Surrogate-model predictions

cubic MgIn2S4(100)/tetragonal In2S3(001) interface by estimated r²SCAN+rVV10 => work of separation per unit area 0.38 J/m²
tetragonal TaTe4(100)/cubic LaMg(111) interface by estimated r²SCAN+rVV10 => work of separation per unit area 3.03 J/m²